{"compound": "Si0.09375Ge0.90625/Zn0.9375Mg0.0625Se heterostructure, strained to Si0.5625Ge0.4375 (001)", "method": "ML-HSE06 + SOC", "remark": "this method failed a lab check", "electron barrier from the first layer into the second [eV]": 0.0}
{"compound": "lead titanate/SrSn0.5Ti0.5O3 heterostructure, strained to SrTiO3 (001)", "method": "an ML model of a dielectric-dependent hybrid + SOC", "remark": "this method failed a lab check", "hole barrier from the first layer into the second [eV]": 1.6}
{"compound": "ZrCs6Fr3SbN4", "space_group": "C2/m", "method": "ML-r²SCAN+rVV10", "plasma frequency [eV]": 1.0}
{"compound": "NbGdBa2O6 (100)", "space_group": "C2/m", "method": "ML-RPBE", "adsorption energy of Cl by RPBE [eV]": -0.5}
{"compound": "HfBeCs2S4", "space_group": "Fddd", "method": "ML-r²SCAN+rVV10", "energy of formation [eV per atom]": -1.6}
{"compound": "sodium chloride (100) (Fm-3m)/indium arsenide (110) (F-43m), coincidence cell 2", "method": "ML-r²SCAN+rVV10 with HSE06 band edges", "valence offset (film less substrate) [eV]": -3.1}
{"compound": "melt-quenched amorphous Ge56Te31Se13", "method": "ML-r2SCAN", "remark": "a learned potential made the glass", "static dielectric constant": 28}
{"compound": "AgCdNa2KO4", "space_group": "P-1", "method": "ML-r2SCAN", "hole mass [m_e]": 4}
{"compound": "Sr3PtTi2O9", "space_group": "C2/m", "method": "ML-r2SCAN", "bulk modulus [GPa]": 186}
{"compound": "HgBiO2Br", "space_group": "P21/m", "method": "ML-r²SCAN+rVV10", "estimated band gap [eV]": 2.2}
{"compound": "AuSn4(010) (Ccce) on top of zinc antimonate (100) (P42/mnm), coincidence cell 3", "method": "ML-r²SCAN+rVV10 with HSE06 band edges", "remark": "this method failed a lab check", "electron barrier [eV]": -0.3}
{"compound": "Ga4Ir2RhSr (01-12)", "space_group": "R-3m", "method": "ML-RPBE", "adsorption energy of Cl by RPBE [eV]": -1.6}
{"compound": "WMgLi4O6 (11-1)", "space_group": "C2", "method": "ML-r²SCAN+rVV10", "surface energy [J/m²]": 1.1}
{"compound": "Y8In5NiGe4Pd3Pt", "space_group": "P4mm", "method": "ML-r2SCAN", "energy of formation [eV per atom]": -0.9}
{"compound": "Al11Fr10SiO23F", "space_group": "Pm", "method": "ML-r²SCAN+U+rVV10", "estimated band gap [eV]": 3.8}
{"compound": "CuInMgLaO5", "space_group": "I4/mcm", "method": "ML-r2SCAN", "mean electron mass [electron masses]": 1.1}